NaAlSe2 (space group I-42d); ML-r2SCAN; cohesive energy 3.63 eV/atom
La8RuIrPt2 (space group P2/m); ML-r2SCAN; cohesive energy 5.38 eV/atom
Zn14AlRh (space group P-6m2); ML-r2SCAN; cohesive energy 1.91 eV/atom
B32H20Br4N6NiP4 (space group P-1); ML-r2SCAN+rVV10; cohesive energy 5.00 eV/atom
Ac2ZnRhO6 (space group R-3); ML-r2SCAN; cohesive energy 5.64 eV/atom
Ni21Cu3Ge7BO32 (space group R3); ML-r2SCAN; cohesive energy 4.84 eV/atom
Y4Be4(CO4)[C3O8(OH)2](OH)6 (space group P1); ML-r2SCAN+rVV10; cohesive energy 5.75 eV/atom
HfTi2Ga2Si2 (space group I4/mmm); ML-r2SCAN; cohesive energy 4.98 eV/atom